ML estimates for materials that may not exist (not calculations).

Tm2TiS5 (P2/m), Tm vacancy, in the growth that favours it most; ML-r2SCAN with HSE06 band edges (remark: further charges may be stable); midgap formation energy: 1.73 eV